Approximate values from a learned model (not first-principles results).

Br₅TeTi₂ in #154; ML-r2SCAN+U; effective hole mass 4.7 m0
Co₄GeMnRu₂(1 1 4) surface in #139; ML-r2SCAN; workfunction 4.74 eV
trigonal ZrSe₂ (0001) with a trigonal SrZn₂As₂ (0001) overlayer; ML-r2SCAN+rVV10 with HSE06 band edges; ΔEv (film relative to the substrate) 0.68 eV
AlGe₃Pt₄ in #146; ML-r2SCAN, from the Fermi surface; average plasma frequency ωp 3.36 eV
I4/mmm In(001) on I-42d CuBSe2(101); ML-r2SCAN+rVV10 with HSE06 band edges (remark: this method failed a lab check); barrier height ΦBn 1.58 eV
Ba₂Ca₃Sr in #65; ML-r2SCAN; predicted band gap 0.00 eV
glassy tin indium germanium oxide (Sn₀.₄₁In₀.₃₁Ge₀.₂₈O₁.₈₄₅); ML-r2SCAN+rVV10 (remark: a learned potential made the glass); modulus of elasticity 106 GPa
Al₂Rh₄Sc₅Ti in #99; ML-r2SCAN; intraband plasma frequency 2.60 eV